* film of ScPd₃ on diamond(100): ML-r2SCAN with HSE06 band edges (remark: this method failed a lab check) n-type SBH 4.30 eV